Calculated results with some random noise added

monoclinic HfO2 (P21/c), Y on Hf's site next to a vacancy of O
functional: approximate hybrid DFT (HSE06)
pairing energy (Y_Hf′ + v_O• → (Y_Hf-v_O)×, positive means attraction): 0.44 eV

monoclinic zirconium oxide, niobium–fluorine complex (Nb_Zr–F_i)
functional: approximate hybrid DFT (HSE06)
remark: Nb_Zr–F_i can rearrange into a lower defect; F_i can rearrange into a lower defect
pairing energy (Nb_Zr′ + F_i′ → (Nb_Zr-F_i)′′, positive means attraction): -0.01 eV